Output of a DFT surrogate:

Crystal & Symmetry & Method & Result \\
\hline
junction between In0.0625Ga0.9375As0.125Sb0.875 and In0.4375Al0.5625As0.875P0.125, (001) orientation, at the in-plane lattice constant of Hg0.1875Mg0.8125S & - & ML-HSE06 + SOC & predicted band gap of the first layer 0.50 eV \\
Al2 Ba1 La1 Sr1 & C2/m, No. 12 & ML-r²SCAN & Poisson coefficient 0.26 \\